CaSiTeO6 [P312] by ML-r²SCAN -> mean lattice thermal conductivity with one isotope of each element at 300 K by the Boltzmann equation in r2SCAN 14.2 W/(m K)
FeZrF7 (iron zirconium fluoride) [C2/c], at 300 K by ML-r²SCAN+U -> isotopically pure lattice thermal conductivity 2.32 W/(m K)
Ba4Sr3Ca2Ge3O15 [Fdd2], at 300 K by ML-r²SCAN -> isotopically pure lattice thermal conductivity 1.09 W/(m K)
In6MoO12 (indium molybdenum oxide) [R-3] by ML-r²SCAN -> mean lattice thermal conductivity with one isotope of each element at 300 K by the Boltzmann equation in r2SCAN 2.33 W/(m K)
Mg3As2Mo3N10 [Pnma] by ML-r²SCAN -> mean lattice thermal conductivity with one isotope of each element at 300 K by the Boltzmann equation in r2SCAN 14.0 W/(m K)
ZnMnSO6 [P-31c], at 300 K by ML-r²SCAN+U -> isotopically pure lattice thermal conductivity 9.0 W/(m K)
C8H18N2NiO6 [P21], temperature: 300 by ML-r²SCAN+rVV10 -> mean lattice thermal conductivity with one isotope of each element at 300 K by the Boltzmann equation in r2SCAN 1.55 W/(m K)
Y3AsS6 [P21/m] by ML-r²SCAN+rVV10 -> mean lattice thermal conductivity with one isotope of each element at 300 K by the Boltzmann equation in r2SCAN 1.84 W/(m K)
Na3Ca3InSb4 (sodium calcium indium antimonide) [P6_3mc], at 300 K by ML-r²SCAN+rVV10 -> isotopically pure lattice thermal conductivity 0.76 W/(m K)
Ba5Sr2LaInS10 [P2_1/m], temperature: 300 by ML-r²SCAN+rVV10 -> mean lattice thermal conductivity with one isotope of each element at 300 K by the Boltzmann equation in r2SCAN 1.98 W/(m K)
CaIn2O4 (calcium indium oxide) [Pnma], at 300 K by ML-r²SCAN+U -> isotopically pure lattice thermal conductivity 4.1 W/(m K)
RaFeSbO6 [P312], at 300 K by ML-r²SCAN -> isotopically pure lattice thermal conductivity 6.0 W/(m K)